Machine-learning estimates, not calculations

## hexagonal Mg(10-10) with a L12 Ni3Si(110) overlayer
ML-r2SCAN+rVV10 results
separation work: 3.22 J/m^2

## NaCl-type InTe(110) with a MgCu2-type YPt2(110) overlayer
ML-r2SCAN+rVV10 results
separation work: 1.77 J/m^2